Machine-learning estimates, not calculations

Compound, Space group, System, Method, Remark, Result
CuAu-type In0.5Ga0.5As, -, "defect pair of a P dopant on a Ga site and an interstitial Ni atom, compositionally ordered alloy", ML-predicted DFT-HSE06, shallow levels aren't counted, transition level below conduction band (+1/0) 0.25 eV
InGaZnO4, P2/m, "defect pair of a N dopant on an O site and a Nb dopant on a Zn site, compositionally ordered alloy", estimated DFT-HSE06, shallow levels aren't counted, transition level below conduction band (+2/+1) 0.28 eV